Machine-learning estimates, not calculations

Compound & Theory & Remark & Separation work [J m-2] \\
\hline
cubic Ta3Al2C (110) on C40 NbGe2 (10-10) & ML-estimated r2SCAN+rVV10 & - & 3.67 \\
F-43m LiZnN(110) on Cmcm Ca3VN3(001) & ML-estimated r2SCAN+rVV10 & - & 1.52 \\
orthorhombic YGe (010) on orthorhombic ThSe2 (101) & ML-estimated r2SCAN+rVV10 & this method failed a lab check: work of separation & 1.16 \\
Fm-3m RbBr(110) on Pm-3m Ca3PN(110) & ML-estimated r2SCAN+rVV10 & - & 0.61 \\